Estimated by a model fitted to DFT

Formula & Method & Remark & Ideal work of separation [J/m²] \\
\hline
GaP(110) (F-43m) with a Na2S(110) (Fm-3m) overlayer & estimated r2SCAN+rVV10 & - & 0.6 \\
Ba3P2O8(0001) (R-3m) with a TaTe4(100) (P4/mcc) overlayer & estimated r2SCAN+rVV10 & this method failed a lab check: work of separation & 0.29 \\
P63/mmc Ru(0001) on P63/mmc YSF(0001) & estimated r2SCAN+rVV10 & this method failed a lab check: work of separation & 0.72 \\
Ag(111) in contact with monoclinic tungsten trioxide-structured WO3(010) & estimated r2SCAN+rVV10 & this method failed a lab check: a work of adhesion's change between two substrates & 0.61 \\
ZrGe(001) (Pnma) with a NiB(010) (Cmcm) overlayer & estimated r2SCAN+rVV10 & - & 2.21 \\
Ta4N5(100) (I4/m) with a HoRh(111) (Pm-3m) overlayer & estimated r2SCAN+rVV10 & - & 3.23 \\
Y4C5(100) (Pbam) with a VIr3(100) (Pm-3m) overlayer & estimated r2SCAN+rVV10 & - & 2.93 \\
Lu2O3(100) (Ia-3) with a HfSi2(010) (Cmcm) overlayer & estimated r2SCAN+rVV10 & this method failed a lab check: work of separation & 1.56 \\
Nb(110) (Im-3m) with an YbSi2(11-20) (P6/mmm) overlayer & estimated r2SCAN+rVV10 & - & 3.07 \\
Pm-3m TbHg(111) on Pnnm FeAs2(001) & estimated r2SCAN+rVV10 & this method failed a lab check: work of separation & 2.86 \\
TaBO4(100) (I41/amd) with a K3Sb(10-10) (P63/mmc) overlayer & estimated r2SCAN+rVV10 & - & 0.64 \\
PtAl(110) (P213) with a HoRh(100) (Pm-3m) overlayer & estimated r2SCAN+rVV10 & - & 4.15 \\
Ba2ZnN2(101) (I4/mmm) with a NbAs(001) (I41md) overlayer & estimated r2SCAN+rVV10 & this method failed a lab check: work of separation & 2.09 \\
YB6(110) (Pm-3m) with a Pb(110) (Fm-3m) overlayer & estimated r2SCAN+rVV10 & - & 1.31 \\
P4/mbm V3B2(100) on Fm-3m Cu(111) & estimated r2SCAN+rVV10 & - & 4.13 \\
CoAl(110) on Li2CO3(001) (zabuyelite structure) & estimated r2SCAN+rVV10 & this method failed a lab check: a work of adhesion's change between two substrates & 0.37 \\
P212121 BeO2H2(001) on Pnnm PtO2(110) & estimated r2SCAN+rVV10 & - & 1.35 \\
Pb(001) on ThO2(110) (fluorite structure) & estimated r2SCAN+rVV10 & this method failed a lab check: a work of adhesion's change between two substrates & 0.56 \\
Nb3Te(100) (Pm-3n) with a ScB12(100) (Fm-3m) overlayer & estimated r2SCAN+rVV10 & - & 4.74 \\
CaCN2(01-12) (R-3m) with a PtSi(101) (Pnma) overlayer & estimated r2SCAN+rVV10 & this method failed a lab check: work of separation & 0.85 \\
Pm-3m Ni3Si(111) on Pm-3m TiIr3(111) & estimated r2SCAN+rVV10 & - & 4.57 \\
SnTe(100) (Fm-3m) with an In2O3(100) (Ia-3) overlayer & estimated r2SCAN+rVV10 & - & 1.46 \\
Ba2MgWO6(100) (Fm-3m) with a Co3O4(100) (Fd-3m) overlayer & estimated r2SCAN+rVV10 & - & 2.41 \\
Al5C3N(0001) (P63/mmc) with an YB6(111) (Pm-3m) overlayer & estimated r2SCAN+rVV10 & this method failed a lab check: work of separation & 1.24 \\